| formula | space group | system | functional | defect formation enthalpy ΔHf [eV] |
|---|---|---|---|---|
| ZnHf2CaNa4O8 | C2/m, monoclinic | neutral V_O defect, O-rich | ML-r²SCAN | 6.16 |
| RhGa2Y3O9 | P-3m1, trigonal | neutral V_Ga defect, Ga-rich | ML-r²SCAN | 4.51 |
| Mg4AsSe2Br | I4/mmm, tetragonal | neutral V_As defect, As-rich | ML-r2SCAN+rVV10 | 3.98 |
| TaK3Te3S | R3m, rhombohedral | neutral V_S defect, S-rich | ML-r2SCAN+rVV10 | 4.11 |
| CaGeSe2 | P4/mmm, tetragonal | neutral V_Se defect, Se-rich | ML-r²SCAN | 3.02 |
| PuNiSrO6 | C2/c, monoclinic | neutral V_O defect, O-rich | ML-r2SCAN+U | 1.43 |
| BaSiPoTeSe5 | Pnma, orthorhombic | neutral V_Ba defect, Ba-rich | ML-r²SCAN | 6.48 |
| α-CoSO4 | - | neutral V_Co defect, Co-rich | ML-r2SCAN+U | 5.24 |
| Be3Ga2P4 | C2/c | neutral Be vacancy, Be-rich | ML-r2SCAN+rVV10 | 2.02 |
| GaTi4B6 | P-6m2, hexagonal | neutral V_B defect, B-rich | ML-r²SCAN | 2.39 |
| MnSiO3 | R-3, rhombohedral | neutral V_O defect, O-rich | ML-r²SCAN | 6.08 |
| AlIr2Sc | Fm-3m, cubic | neutral V_Sc defect, Sc-rich | ML-r²SCAN | 3.70 |
| GaInCuO4 | Cmcm, orthorhombic | neutral V_O defect, O-rich | ML-r²SCAN | 3.30 |
| Mg3CuO4 | I4/mcm, tetragonal | neutral V_Mg defect, Mg-rich | ML-r²SCAN | 6.45 |
| Al2Ge | P-4m2, tetragonal | neutral V_Ge defect, Ge-rich | ML-r²SCAN | 0.96 |
| PdIrSb6 | C2/m, monoclinic | neutral V_Pd defect, Pd-rich | ML-r2SCAN+rVV10 | 2.26 |
| GaMnCa2O5 | Ima2, orthorhombic | neutral V_Mn defect, Mn-rich | ML-r2SCAN+U | 4.93 |
| Ag3PO4 | P-43n | neutral O vacancy, O-rich | ML-r²SCAN | 3.22 |
| HfNiAsO6 | P42nm, tetragonal | neutral V_Ni defect, Ni-rich | ML-r2SCAN+U | 5.44 |
| Pt2YB | P6222, hexagonal | neutral V_B defect, B-rich | ML-r²SCAN | 1.47 |
| TiMgO3 | R3c, rhombohedral | neutral V_Mg defect, Mg-rich | ML-r²SCAN | 9.30 |
| TiErSe3 | R-3, rhombohedral | neutral V_Se defect, Se-rich | ML-HSE06+D3 | 4.26 |
| GaScBa2O5 | Ima2, orthorhombic | neutral V_Sc defect, Sc-rich | ML-r²SCAN | 12.77 |
| NiCaSrN2 | I4/mmm, tetragonal | neutral V_Sr defect, Sr-rich | ML-r²SCAN | 5.22 |
| CaPtGa6 | P4/mmm | neutral Ga vacancy, Ga-rich | ML-r²SCAN | 0.84 |
| Pt2NiHf3 | Cmcm, orthorhombic | neutral V_Ni defect, Ni-rich | ML-r²SCAN | 2.18 |
| KSbO3 | R-3, rhombohedral | neutral V_O defect, O-rich | ML-r2SCAN+rVV10 | 3.86 |
| ScLaC2 | P42/mmc, tetragonal | neutral V_C defect, C-rich | ML-r²SCAN | 0.91 |
| Ag3Zn | C2/m | neutral Ag vacancy, Ag-rich | ML-r²SCAN | 0.60 |
| RuBa6O8 | Fm-3m, cubic | neutral V_O defect, O-rich | ML-r²SCAN | 4.53 |
| NbSrO3 | Pm-3m, cubic | neutral V_O defect, O-rich | ML-r²SCAN | 6.55 |
| Hf2MgSc4SiSnO15 | R3m, rhombohedral | neutral V_O defect, O-rich | ML-r²SCAN | 4.19 |